## a-SiO$_{2}$/(Be,Tl)O$_{x}$/a-HfO$_{2}$ (Be:Tl = 75:25 in the interlayer)
ML-DFT-r2SCAN results
remark: a learned potential made the glass; this method failed a lab check; the HfO2 is largely crystalline
change in threshold voltage: -0.30 V